{"compound": "CdHg3Se4(100)", "space_group": "P-43m", "method": "ML-RPBE", "adsorption energy of OH by RPBE [eV]": 1.5}
{"compound": "Al2Ir3Mn", "space_group": "P4/mmm", "method": "ML-r2SCAN", "energy of formation [eV/atom]": -0.9}
{"compound": "Ni2Mg4YTeP2", "space_group": "C2/c", "method": "ML-r2SCAN", "energy of formation [eV/atom]": -0.8}
{"compound": "Pt2CoSc6", "space_group": "P-4m2", "method": "ML-r2SCAN", "plasma frequency [eV]": 1.7}